Rough figures, taken from calculations and perturbed at random

[approximate HSE06] silicon, Au in place of one Si atom paired with interstitial Si (remark: Au_Si–Si_i(+1) has rearranged away from the named sites): energy gain upon Au_Si(-1) + Si_i(+2) → Au_Si–Si_i(+1) = 3.36 eV
[approximate HSE06] baddeleyite-type HfO2, single Si atom replacing Hf and substitutional C on the O site on neighbouring sites: ε(+3/+2) above the valence band maximum = 2.27 eV
[approximate HSE06] α-quartz SiO2 [P3221], S on O's site next to interstitial Li (remark: the host may rearrange around S_O–Li_i(-1); the host may rearrange around Li_i(-1)): energy lowering upon pairing, S_O(0) + Li_i(-1) → S_O–Li_i(-1) = 0.7 eV
[approximate HSE06] monoclinic ZrO2 [P21/c], Hf atom occupying a Zr site next to a vacant O site: energy lowering upon pairing, Hf_Zr(0) + v_O(+1) → Hf_Zr–v_O(+1) = 0.37 eV
[approximate HSE06] bixbyite In2O3 [Ia-3], C_O substitutional defect paired with an extra H atom between lattice sites at nearest-neighbour distance (remark: the host may rearrange around C_O–H_i(+3)): transition level above valence band (+3/+1) = 2.59 eV
[approximate r2SCAN] TiO2, vacancy-assisted In on Ti sites (with V_Ti) in the -5 charge state, anatase (remark: The guest and the vacancy have formal charges of one sign, so they may repel, and be kept together only by the definition): activation energy for migration (along [0 1 0]) = 2.16 eV
[approximate HSE06] bulk hexagonal BN, Si on B's site next to interstitial H: neutral complex dissociation energy = 3.82 eV
[approximate HSE06] β-Ga2O3, first-neighbour pair formed by a single Mg atom replacing Ga and Al occupying one Ga site: transition level above valence band (0/-1) = 0.82 eV
[approximate HSE06] corundum (Al2O3), H interstitial as a nearest neighbour of Ca substituting for Al: E_B (neutral) = 6.09 eV
[approximate r2SCAN] 3C-SiC, +1 state of interstitial Cr, unpaired electrons: 5: migration barrier (in all three dimensions) = 3.33 eV
[approximate HSE06] hexagonal La2O3, vacancy left by a missing La atom next to substitutional N on the O site (remark: the host may rearrange around N_O–v_La(0)): depth of the +1/0 level below the CBM = 2.82 eV
[approximate HSE06] wurtzite GaN, 1NN complex of substitutional As on the N site with Al substituting for Ga: binding energy (positive if they attract) (Al_Ga(0) + As_N(+1) → Al_Ga–As_N(+1)) = -0.21 eV
[approximate HSE06] bulk 2H-MoS2, nearest-neighbor pair of a V_Mo vacancy and P at a S site (remark: P_S–v_Mo(0) can rearrange into a lower defect; P_S–v_Mo can rearrange into a lower defect): complex binding energy for total charge 0 = 1.72 eV
[approximate r2SCAN] GaSb [F-43m], Ta in interstitial configuration with charge +1, zinc-blende, unpaired electrons: 2 (remark: The search reached its limit of time before it had tried every likely hop, so a lower path is likelier than usual): rate-limiting migration barrier (in all three dimensions) = 1.97 eV
[approximate HSE06] bixbyite Sc2O3, Mg substituting for Sc adjacent to a vacancy on the O sublattice: location of ε(0/-1) above the valence band edge = 4.5 eV
[approximate r2SCAN] GaP [F-43m], Sc_Ga bound to a nearest-neighbour Ga vacancy carrying total charge -3, zinc-blende: hopping barrier for long-range diffusion (in all three dimensions) = 1.9 eV
[approximate r2SCAN] Ti [P63/mmc], Zr migration by the vacancy mechanism, hcp, on Ti's site, paired with a vacancy of Ti: migration barrier (in all three dimensions) = 1.02 eV